CeCuO2 (R-3m), at 300 K by ML-DFT (r2SCAN) => frequency below which heat is carried (90%) 120 cm-1
Ca3CdSe4 (P4/mmm), at 300 K by ML-r2SCAN+rVV10 => frequency below which heat is carried (90%) 144 cm-1
SrAl13TeRhO25 (P2/m), at 300 K by ML-DFT (r2SCAN) => frequency below which heat is carried (90%) 346 cm-1
KPbBiSe3 (P21/m), at 300 K by ML-r2SCAN+rVV10 => frequency below which heat is carried (90%) 91 cm-1
MnFe2O5 (P4/mmm), at 300 K by ML-DFT (r2SCAN) => frequency below which heat is carried (90%) 244 cm-1
CaBiO2I (Cmcm), at 300 K by ML-DFT (r2SCAN) => frequency below which heat is carried (90%) 336 cm-1
K2PdS2 (Cmcm), at 300 K by ML-r2SCAN+rVV10 => frequency below which heat is carried (90%) 140 cm-1
BaGa2O4 (C2), at 300 K by ML-DFT (r2SCAN) => frequency below which heat is carried (90%) 160 cm-1
Ag3NbO4 (P2/c), at 300 K by ML-DFT (r2SCAN) => frequency below which heat is carried (90%) 345 cm-1
Cd4ZnTe5 (R3m), at 300 K by ML-DFT (r2SCAN) => frequency below which heat is carried (90%) 61 cm-1
CoBr3 (R-3), at 300 K by ML-r2SCAN+U+rVV10 => frequency below which heat is carried (90%) 97 cm-1
K2Mg2FeH8 (Pbam), at 300 K by ML-DFT (r2SCAN) => frequency below which heat is carried (90%) 204 cm-1
Sc3SnBiO6 (R-3), at 300 K by ML-DFT (r2SCAN) => frequency below which heat is carried (90%) 243 cm-1
HfAsN3 (C2/c), at 300 K by ML-DFT (r2SCAN) => frequency below which heat is carried (90%) 189 cm-1
YScTeO6 (P-31c), at 300 K by ML-DFT (r2SCAN) => frequency below which heat is carried (90%) 181 cm-1
SiP2 (P2_1/c), at 300 K by ML-DFT (r2SCAN) => frequency below which heat is carried (90%) 197 cm-1
NbOBr3 (Aem2), at 300 K by ML-r2SCAN+rVV10 => frequency below which heat is carried (90%) 568 cm-1
SnCd4Se5 (I-4), at 300 K by ML-r2SCAN+rVV10 => frequency below which heat is carried (90%) 70 cm-1
YAuO3 (P21/m), at 300 K by ML-DFT (r2SCAN) => frequency below which heat is carried (90%) 192 cm-1
CaAlAsO (P63mc), at 300 K by ML-DFT (r2SCAN) => frequency below which heat is carried (90%) 180 cm-1
Na2GeO3 (Cmc21), at 300 K by ML-DFT (r2SCAN) => frequency below which heat is carried (90%) 209 cm-1
Sn(SeO4)F2 (P4/n), at 300 K by ML-r2SCAN+rVV10 => frequency below which heat is carried (90%) 189 cm-1
La2ScCrO6 (Cc), at 300 K by ML-r2SCAN+U => frequency below which heat is carried (90%) 220 cm-1
Ac2Pd2O7 (Fd-3m), at 300 K by ML-DFT (r2SCAN) => frequency below which heat is carried (90%) 152 cm-1